All values below are estimates from a machine-learned model of what the named method would give, not calculations or measurements. Some random noise has been added.

ML-predicted hybrid DFT (HSE06) binding energy of the complex for neutral defects (positive means attraction) for S on Si's site next to Y on Si's site in zinc-blende SiGe (F-43m, an ordered alloy): about 1.2 eV.
The ML-predicted DFT (r2SCAN) number for the work of separation (relaxed, with the impurity staying on whichever surface gives the lower energy) of Bi(0001)/rhombohedral oxyfluoride-type YOF(0001) with Cl at a coverage of 0.57 ML between film and substrate (remark: not checked against measurements) is 0.3 J/m2.
We report the ML-predicted DFT (r2SCAN) interfacial segregation energy for substitutional As at the Si(111) face beneath a layer of V$_3$B$_2$ (relaxed from COD 1510850) (remark: an idealized interface) as -0.8 eV.
In the ML-predicted r2SCAN+rVV10 description of a layer of Cr(110) on a substrate of matlockite-type LaOBr(001) with H at 0.69 monolayer coverage sandwiched between them (remark: this method failed a lab check: a work of adhesion's change between two substrates), the separation energy per unit area (after relaxation, impurity kept on the side that minimizes the energy) is about 0.4 J/m2.
The ML-predicted hybrid DFT (HSE06) number for the interstitial detachment energy (cost of moving the added interstitial far from the cluster, all species neutral) of a dopant-vacancy complex of composition Sn3V in diamond cubic silicon with the B interstitial attached is about 5.39 eV.
As for Pt(111) on scheelite-type SrMoO$_4$(001) with 2.3 atoms of S per square nanometre where the two meet (remark: this method failed a lab check: a work of adhesion's change between two substrates), the interfacial work of separation (both surfaces relaxed, impurity retained by the one that binds it more strongly) with ML-predicted r2SCAN+rVV10 comes out at about 0.3 J/m2.
